Estimated by a model fitted to DFT

According to ML-predicted r2SCAN+rVV10, Ti₂GaC(0001) [P6₃/mmc] on a tantalum nitride (100) [Fm3̄m] substrate has a work of separation of 3.79 J/m².

According to ML-predicted r2SCAN+rVV10, Cr₃C(001) [Pnma] on a HgCdO₂(100) [C2/m] substrate (remark: this method failed a lab check: work of separation) has a work of separation of 3.47 J/m².

At the ML-predicted r2SCAN+rVV10 level, Hf₂Te(001) [C2/m] on a rhenium(0001) [P6₃/mmc] substrate shows a work of separation of 2.45 J/m².

At the ML-predicted r2SCAN+rVV10 level, P6/mmm YGa2(10-11) on Pnnm FeAs2(010) (remark: this method failed a lab check: work of separation) shows a work of separation of 1.61 J/m².

According to ML-predicted r2SCAN+rVV10, tin(110) [I4₁/amd] on a Pt₂Si₃(0001) [P6₃/mmc] substrate has a work of separation of 1.88 J/m².

According to ML-predicted r2SCAN+rVV10, TmIn₃(110) [Pm3̄m] on a platinum(110) [Fm3̄m] substrate has a work of separation of 4.26 J/m².

According to ML-predicted r2SCAN+rVV10, titanium monosilicide (210) [Pnma] on a tungsten carbide (112̄0) [P6̄m2] substrate has a work of separation of 4.03 J/m².

At the ML-predicted r2SCAN+rVV10 level, AgMg(110) on Ta2C(01−11) (anti-CdI2 structure) (remark: this method has passed no lab check, and failed one on pairs that react) shows a work of separation of 2.33 J/m².